The ML-estimated enthalpy of formation from the elements of Sm2CaO4 has a value of -3.62 eV per atom.
IIRC the ML-estimated indentation hardness of Zr5Si4 (P41212) is around 13.9 GPa.
Near room temperature, the ML-estimated atomic volume of NaYTe2 is 31.5 Å³ per atom.
# ML-estimated band gap of Na0.99Cs0.01Br: 7.1 eV
At room temperature, Mg2Pt(OH)8 has an ML-estimated band gap of 2.5 electronvolts.
Sample: TmPb3N5. Known ML-estimated enthalpy of formation: 0.05 eV atom⁻¹.
We take the ML-estimated volume per atom V₀ of Cs6HgTe3Cl19 to be 31 Å³ per atom.
Recall: the ML-estimated band gap of Cs4HgS0.8Se3.2HO0.5 is 2.0 eV.